# Properties predicted by machine learning for known or invented materials

[ML-HSE] monoclinic As1 Cr2 H1 K2 O10 (space group C2/c, monoclinic): optical permittivity ε_opt = 2.81